ML estimates for real and hypothetical materials (not calculations):

At the ML model of a dielectric-dependent hybrid+SOC level, the lanthanum aluminate/LaScxLu1−xO3 (x = 0.5) heterojunction on a (001) Sr0.5Ca0.5HfO3 substrate (remark: this method failed a lab check) shows an electron barrier from the first layer into the second of 1.26 eV.